Estimates for ideal, clean interfaces

estimated r²SCAN+rVV10 run on t-ZrO₂ (001)/tetragonal ThOTe (001) finished: ideal work of separation (W_sep) = 0.3 J/m^2
estimated r²SCAN+rVV10 run on hexagonal BaAg₅ (0001)/hexagonal Tc (0001) finished: ideal work of separation (W_sep) = 2.6 J/m^2
estimated r²SCAN+rVV10 run on tetragonal Nb₅Se₄ (100)/3C-Ag (111) finished: ideal work of separation (W_sep) = 0.7 J/m^2
estimated r²SCAN+rVV10 run on Fm-3m GdSb(100) on Fd-3m Si(100) (remark: this method failed a lab check: work of separation) finished: ideal work of separation (W_sep) = 1.5 J/m^2